Machine-learning estimates, not calculations

Within ML-estimated r2SCAN+rVV10, Fm-3m NiSi2(110) on Pnnm Zr2Se(100) is found to have a work of separation of 1.7 J/m².
Within ML-estimated r2SCAN+rVV10, hexagonal Ta4AlC3 (0001) on an antiperovskite Ti3InN (100) substrate is found to have a work of separation of 3.9 J/m².
Pm-3m RuAl(100) on P63/mmc Ti2AlC(0001) was studied in ML-estimated r2SCAN+rVV10, where its work of separation equals 5.8 J/m².
Within ML-estimated r2SCAN+rVV10, cubic GaSb (110) on an orthorhombic PbBr2 (100) substrate is found to have a work of separation of 0.3 J/m².
Within ML-estimated r2SCAN+rVV10, I4/m Hf5Te4(110) on Cmce BaSiN2(010) (remark: this method failed a lab check: work of separation) is found to have a work of separation of 0.4 J/m².
Within ML-estimated r2SCAN+rVV10, hexagonal Co (0001) on a cubic YZn (110) substrate is found to have a work of separation of 3.3 J/m².
Within ML-estimated r2SCAN+rVV10, cubic Ag3PO4 (110) on a cubic ZnGa2O4 (110) substrate is found to have a work of separation of 1.2 J/m².
cubic GaAs (111)B on a cubic ZnS (111)A substrate was studied in ML-estimated r2SCAN+rVV10, where its work of separation equals 1.9 J/m².
Cc Ga2Se3(010) on F-43m ScNiSb(110) was studied in ML-estimated r2SCAN+rVV10, where its work of separation equals 1.3 J/m².
Within ML-estimated r2SCAN+rVV10, cubic LaZn (110) on a tetragonal Zr3Si (100) substrate is found to have a work of separation of 2.5 J/m².
Within ML-estimated r2SCAN+rVV10, rhombohedral Bi (01-12) on a tetragonal TiAl (001) substrate is found to have a work of separation of 3 J/m².
Within ML-estimated r2SCAN+rVV10, bcc Nb (100) on a cubic Ba3SnO (100) substrate is found to have a work of separation of 1.8 J/m².
fluorite-type PtIn2 (110) on a cubic FeCo (110) substrate was studied in ML-estimated r2SCAN+rVV10, where its work of separation equals 2.9 J/m².
hexagonal Sm (0001) on a tetragonal Ni2B (101) substrate was studied in ML-estimated r2SCAN+rVV10, where its work of separation equals 3.8 J/m².
the Os (0001)/LaAlO3 (11−20) (rhombohedral perovskite structure) interface was studied in ML-estimated r2SCAN+rVV10 (remark: this method failed a lab check: a work of adhesion's change between two substrates), where its work of separation equals 1.5 J/m².
Within ML-estimated r2SCAN+rVV10, Pmmn CuTe(001) on R-3m RbLuSe2(10-14) (remark: this method failed a lab check: work of separation) is found to have a work of separation of 0.4 J/m².
Within ML-estimated r2SCAN+rVV10, cubic InP (111)A on an antifluorite Be2C (111) substrate is found to have a work of separation of 0.6 J/m².
β-W (110) on a monoclinic Ta6S (100) substrate was studied in ML-estimated r2SCAN+rVV10, where its work of separation equals 5.9 J/m².
rhombohedral Cs2O (10-14) on a rhombohedral RbTmO2 (10-11) substrate was studied in ML-estimated r2SCAN+rVV10, where its work of separation equals 0.5 J/m².
P63/mcm Ti5Si3(0001) on P-3m1 Ti2O(0001) was studied in ML-estimated r2SCAN+rVV10, where its work of separation equals 4.3 J/m².
Within ML-estimated r2SCAN+rVV10, Fm-3m NiO(100) on F-43m SiC(100) is found to have a work of separation of 2.2 J/m².
AlB2-type YSi2 (11-20) on a cubic SnTe (111) substrate was studied in ML-estimated r2SCAN+rVV10 (remark: this method failed a lab check: work of separation), where its work of separation equals 0.6 J/m².
orthorhombic ScGe2 (010) on an orthorhombic GeSe (100) substrate was studied in ML-estimated r2SCAN+rVV10 (remark: this method failed a lab check: work of separation), where its work of separation equals 1.5 J/m².
Within ML-estimated r2SCAN+rVV10, orthorhombic Fe3C (010) on a cubic PrB6 (111) substrate is found to have a work of separation of 3.1 J/m².